Properties predicted by machine learning for known or invented materials.

1. (100)-oriented Cr₂SnTe₄ surface (space group Fd-3m, cubic): an ML model of the study of adsorption in HSE06+D4 (starting from r2SCAN's structures) OH adsorption energy (HSE06+D4) 0.1 eV
2. (10-10)-oriented Ti₆MnCo₂Ge₃ surface (space group P6₃/mmc, hexagonal): ML-RPBE RPBE adsorption energy of OH -1.8 eV
3. Mg6Be7Al9Au8 (space group R3m), (10-14) surface: ML-RPBE RPBE adsorption energy of OH -1.6 eV
4. (010)-oriented HfZr₂Ni₄P₄ surface (space group Pm, monoclinic): an ML model of the study of adsorption in HSE06 (starting from r2SCAN+rVV10's structures) hybrid-DFT (HSE06) adsorption energy for *O -1.4 eV
5. (103)-oriented Pd₆BP₂ surface (space group I4/mmm, tetragonal): ML-r²SCAN r2SCAN-calculated adsorption energy E_ads for NH₃ -1.0 eV
6. (51-1)-oriented Sr₅ZrN₆ surface (space group Cc, monoclinic): an ML model of the study of adsorption in HSE06 (starting from r2SCAN+rVV10's structures) CO adsorption energy (HSE06) -1.9 eV
7. (10-12)-oriented Ca₅Mg₆In₁₈ surface (space group P-3m1, trigonal): ML-RPBE RPBE adsorption energy of Cl -1.8 eV
8. Ni3Pb2As (space group Cmc21), (100) surface: ML-r²SCAN O adsorption energy (r2SCAN) 1.2 eV